Estimates, from a fitted model

Columns: ML-estimated specific resistance [μΩ·cm]; ML-estimated bulk modulus [GPa]; ML-estimated enthalpy of formation [eV per atom]
Ge2 In4 Lu1 Rh1 is 52, 88, -0.47
In0.96Ge0.04 is 20.7, 41.8, -0.03
PrAl2Rh2 is 36.7, 118, -0.90
orthorhombic Bi2 Nd1 [Cmce] is 74, 57, -0.80
Ti0.9Fe0.1 is 109, 109, -0.05
tetragonal B2 C1 Co2 Lu1 [I4/mmm] is 42.4, 209, -0.48
Pd2 Sn1 Sr1 is 24.6, 65, -0.73
Ba1 Co2 is 112, 55, 0.14
La2Ga2Co2N is 109, 101, -0.72
Sn0.23Ge0.77 is 50.1, 68, 0.02
P2 Ru2 Tb1 is 52, 141, -1.07
tetragonal Cu2 Te3 [I4/mmm] is 74, 41.5, -0.11
Ni4.6Co0.4SiB2 is 72, 226, -0.40
B2 Pr1 Pt2 is 68, 172, -0.74
tetragonal Cu1 Ni2 Se2 [I4/mmm] is 73, 84, -0.30
V0.95Nb0.05C0.876 is 70, 267, -0.58
Ce3In0.2Mn0.8O0.87 is 180, 53, -1.21
Co2 Si5 is 43.0, 162, -0.31
Co2 Ge4 Lu1 Nd2 Sc2 is 126, 92, -0.82
V0.75Cr0.25 is 26.8, 177, -0.04
Cu1 Pt2 Sn1 is 13.7, 191, -0.43
TiGe1.86Cu0.14 is 68, 120, -0.46
orthorhombic P1 Pd2 Si1 [Pnma] is 49.4, 141, -0.56
Ge1 Mo1 Si1 is 36.0, 187, -0.33
As1 Ni1 Ti1 is 193, 151, -0.79
C2 Ga1 Ti3 is 33.0, 175, -0.89
C1 Lu1 Ni2 Si2 is 48.6, 160, -0.59
Ba3Al4In4 is 74, 40.0, -0.39
Nd1.7Gd0.3MgGe2 is 91, 72, -0.84
IrAs is 120, 201, -0.33
tetragonal Mo1 Ti4 [I4/m] is 82, 124, -0.05
As1 Ni1 O1 Y1 is 668, 106, -1.96